Estimated by a model fitted to DFT

P4/mmm CoPt(001) on R-3m Bi2GeTe4(0001)
functional: ML-predicted r²SCAN+rVV10
remark: this method failed a lab check: work of separation
work of separation W_sep: 2.05 J m-2

Pm-3m SmRh(100) on Cmcm ScGe2(021)
functional: ML-predicted r²SCAN+rVV10
work of separation W_sep: 3.58 J m-2

Pm-3m SrMg(100) on Cmcm YGe(001)
functional: ML-predicted r²SCAN+rVV10
work of separation W_sep: 1.56 J m-2

SnO2(110) deposited on Ba4As2O(110)
functional: ML-predicted r²SCAN+rVV10
work of separation W_sep: 1.15 J m-2

YPt3(110) deposited on ZnAl2O4(110)
functional: ML-predicted r²SCAN+rVV10
remark: this method failed a lab check: work of separation
work of separation W_sep: 1.97 J m-2

Mo5Si3(100) deposited on LiGa(100)
functional: ML-predicted r²SCAN+rVV10
work of separation W_sep: 2.93 J m-2

Ho(10-11) deposited on NbB2(0001)
functional: ML-predicted r²SCAN+rVV10
work of separation W_sep: 4.26 J m-2

P42/nmc HfO2(100) on Fm-3m Rb2PbCl6(110)
functional: ML-predicted r²SCAN+rVV10
work of separation W_sep: 0.42 J m-2

ZrMo2(111) deposited on Co2FeAl(111)
functional: ML-predicted r²SCAN+rVV10
work of separation W_sep: 4.99 J m-2

ZrPtGe(100) deposited on Ta2Ni(101)
functional: ML-predicted r²SCAN+rVV10
work of separation W_sep: 3.99 J m-2

Fe2O3(0001) deposited on SrCl2(111)
functional: ML-predicted r²SCAN+rVV10
work of separation W_sep: 0.84 J m-2

NiAl(110) deposited on MgMoN2(10-10)
functional: ML-predicted r²SCAN+rVV10
remark: this method failed a lab check: work of separation
work of separation W_sep: 1.75 J m-2